{"formula": "tetragonal Y5Ni2Ca", "sg": "I4/mcm", "xc": "ML-DFT-r2SCAN", "ratio of absorption cross-section to particle volume for a small sphere suspended in water at wavelengths of 700 to 1350 nm [μm²/μm³]": 6.04}
{"formula": "amorphous Zn45Mo33Hf22 oxide", "xc": "ML-r2SCAN with HSE06's shift", "remark": "a learned potential made the glass; this method failed a lab check", "real part of the refractive index at 633 nm": 2.021}
{"formula": "Ag2MgSiS4", "sg": "Pmn21", "xc": "ML-DFT-r2SCAN", "sum of IR intensities [km/mol]": 2683}
{"formula": "NaCaAs", "sg": "P4/nmm", "xc": "ML-DFT-r2SCAN", "E [GPa]": 53}
{"formula": "hexagonal Cs3Sr3SiGeAs5", "sg": "P-62m", "xc": "ML-r2SCAN+rVV10 and r2SCAN", "hole-polaron binding energy E_b [meV]": 33}
{"formula": "monoclinic LaAu(CO3)2", "sg": "C2/c", "xc": "ML-DFT-HSE06", "reflectance in the transparent region below the gap": 0.072}
{"formula": "monoclinic Na3Tl3HgCl8", "sg": "Cc", "xc": "ML-r2SCAN+rVV10 shifted to the HSE06 gap", "index of refraction n for 589 nm light": 1.95}
{"formula": "P14H16AgN2O6S", "sg": "C2/c", "case": "(001) surface", "xc": "ML-r2SCAN+rVV10", "estimated E_gap at the surface [eV]": 1.67}
{"formula": "Ti19CrTe20", "sg": "Cc", "xc": "ML-DFT-r2SCAN", "remark": "probably metallic, and in good metals electrons carry most of the heat", "κ_min [W/(m K)]": 0.667}
{"formula": "orthorhombic Th2SiAs", "sg": "Cmcm", "xc": "ML-DFT-r2SCAN", "minimum Drude plasma frequency over polarization directions [eV]": 2.40}
{"formula": "Pm-3m PrHg(100)/Fm-3m NaCl(100) stack", "xc": "ML-r2SCAN+rVV10", "smallest cross-interface atomic separation [angstrom]": 3.09}
{"formula": "monoclinic SrSb2O4", "sg": "C2/m", "case": "temp. 300 K", "xc": "ML-r2SCAN+rVV10", "lattice thermal conductivity (k_L) [W/(m K)]": 4.0}
{"formula": "tetragonal Ba3HfSe5", "sg": "I4/mcm", "case": "(1 1 2) surface", "xc": "ML-r2SCAN+rVV10", "estimated E_gap at the surface [eV]": 1.79}
{"formula": "BaLaReN4", "sg": "P21/m", "xc": "ML-r2SCAN shifted to the HSE06 gap", "zero-frequency electronic refractive index": 2.37}
{"formula": "rhombohedral BaAl2Sc2O7", "sg": "R32", "xc": "ML-DFT-r2SCAN", "Debye temperature (Θ_D) [K]": 400}
{"formula": "tetragonal Ag2MnSnS4", "sg": "I-42m", "xc": "ML-r2SCAN shifted to the HSE06 gap", "index of refraction at 589 nm for light polarized perpendicular to the c-axis": 2.73}
{"formula": "monoclinic GdRhCl6", "sg": "C2", "xc": "ML-r2SCAN shifted to the HSE06 gap + SOC", "direct-transition absorption coefficient α(589 nm) [per μm]": 0.0}
{"formula": "triclinic C24H16Fe2N14O6", "sg": "P-1", "xc": "ML-r2SCAN+rVV10", "electron density-of-states effective mass [m_e]": 9.2}
{"formula": "monoclinic Mg6InCu5", "sg": "C2/m", "xc": "ML-DFT-r2SCAN", "ε_2^inter(1.25 eV)": 30.6}
{"formula": "orthorhombic MnNi2Pt3", "sg": "Cmmm", "xc": "ML-DFT-r2SCAN", "ΔE_f with SOC [eV atom⁻¹]": -0.34}
{"formula": "rhombohedral SrMg3Sc3In2Ni8", "sg": "R-3m", "xc": "ML-DFT-r2SCAN", "ε_2^inter(1.25 eV)": 22.7}
{"formula": "BeBr2", "sg": "Ibam", "xc": "ML-r2SCAN+rVV10", "phonon free energy at 100 K [meV atom⁻¹]": 36.1}
{"formula": "tetragonal CuZnGa2Ge3BN8", "sg": "P-4", "xc": "ML-DFT-HSE06", "net magnetization [μB/atom]": 0.000}
{"formula": "LiFe2HgF6", "sg": "P21/m", "xc": "ML-r2SCAN+U and HSE06", "infrared intensity I_IR of the strongest IR-active phonon [km/mol]": 500}